A machine-learned model estimated all of the following values to approximate the stated functional; they are not calculations or measurements. Some random noise has been added.

ML-estimated r2SCAN meta-GGA puts the interfacial dopant segregation energy for the Te-on-Si substitution at an interface site in the Mg/Si(110) stack (remark: an idealized interface) at about -2.1 eV.
The ML-estimated r2SCAN meta-GGA result for the segregation energy (energy change on moving the dopant from inside the semiconductor to its most stable interface site) of the Ta interstitial placed at the Cr (bcc)-on-Ge(001) interface (remark: an idealized interface) is about -3.6 eV.
The short answer is that the ML-estimated r2SCAN meta-GGA segregation energy (best interface site versus semiconductor bulk, negative values favour pile-up) for the Cr interstitial sitting between the Y (hcp) film and the Si(110) surface (remark: an idealized interface) is about -2.20 eV.
Within ML-estimated r2SCAN meta-GGA, the dopant segregation energy (positive if the dopant prefers the semiconductor interior to every interface site) for the NiSi2/SiGe(001) interface with Mg on a host lattice site (remark: an idealized interface) comes to -2.6 eV.
Checked the ML-estimated r2SCAN meta-GGA segregation energy per atom (most stable interface position minus a position inside the semiconductor) for substitutional P at the junction of YIn3 (relaxed from COD 1539399) and Si(110) (remark: an idealized interface) and got -1.10 eV.
In this work, the interfacial dopant segregation energy for Te on a host lattice site at the junction of Cr (bcc) and Ge(001) (remark: an idealized interface) at the ML-estimated r2SCAN meta-GGA level is -2.73 eV.
